Estimated by a model fitted to DFT

When mobile interstitial Au in the +1 charge state in CaF2 in Fm-3m (fluorite-type) is calculated with surrogate HSE06, the energy barrier for diffusion (excluding formation) is 1.34 eV.

We ran ML-r2SCAN on Ag on the In site paired with a In vacancy, q = -5 in zinc-blende InP and found that its migration energy is 1.63 eV.

When the +1 state of Co on interstitial sites in rutile TiO2 is calculated with ML-estimated r2SCAN, the migration enthalpy is 0.82 eV.

We ran ML-predicted r2SCAN on Ba migration by the vacancy mechanism in SiC in F-43m (3C, on Si's site, paired with a vacancy of Si, charge 0) and found that its migration barrier is 5.04 eV.

We ran surrogate r2SCAN on Zr atom at an interstitial site with charge +4 in zinc-blende GaSb and found that its kinetic barrier to long-range diffusion is 1.66 eV.

When mobile interstitial La in charge state +3 in ZrO2 in P42/nmc (tetragonal) is calculated with ML-r2SCAN, the diffusion barrier is 2.46 eV.

We ran ML-predicted HSE on vanadium migration by the interstitial mechanism in GeO2 in P42/mnm (rutile, charge +2) and found that its migration barrier is 1.33 eV.

When diffusing W interstitials with charge +3 in ZnTe (zinc-blende) is calculated with estimated r2SCAN, the energy barrier for diffusion (excluding formation) is 1.49 eV.

When Cr migration by the interstitial mechanism in LaAlO3 in R-3c (rhombohedral, charge +3) is calculated with ML-HSE06, the migration barrier is 2.08 eV.

We ran surrogate HSE06 on the +6 state of W in interstitial configuration in Cu2O (cuprite) and found that its energy barrier for diffusion (excluding formation) is 1.58 eV.

We ran ML-predicted r2SCAN on migration of interstitial Se in Al2O3 in R-3c (corundum, charge 0) and found that its energy barrier for diffusion (excluding formation) is 1.57 eV.

We ran ML-predicted HSE06 on interstitial Pd atoms in charge state +2 in Y3Al5O12 (garnet) and found that its kinetic barrier to long-range diffusion is 0.93 eV.

When Pt_i^0 in BeO in P63mc (wurtzite) is calculated with estimated r2SCAN, the long-range migration barrier is 1.13 eV.

When As migration by the vacancy mechanism in Si in Fd-3m (diamond-cubic, on Si's site, paired with a vacancy of Si, charge +1) is calculated with estimated r2SCAN, the rate-limiting migration barrier is 1.03 eV.

When N_i [+3] in rock-salt MgO is calculated with ML-estimated HSE06, the migration barrier is 1.29 eV.

We ran surrogate HSE06 on I_O bound to a nearest-neighbour O vacancy in the +3 charge state in HfO2 (monoclinic) and found that its migration barrier is 2.93 eV.